Values estimated by a neural network for possibly hypothetical materials:

ML-r2SCAN gives V$_\text{O}^{×}$ in RbErTi$_2$O$_6$ (Pmn2$_1$, #31) (O-rich chemical potentials) an energy of formation of 5.48 eV.
ML-r2SCAN gives V$_\text{N}^{×}$ in ordered Hf$_{0.375}$Zr$_{0.625}$N (R$\bar{3}$m, #166) (N-rich chemical potentials) an energy of formation of 3.26 eV.